Learned estimates of DFT results for known or invented materials:

Compound & Space group & Theory & Energy separation to the next valence band of the same spin [eV] \\
\hline
F15K3Mn4Zr & C2, monoclinic & ML-r2SCAN+U & 0.023 \\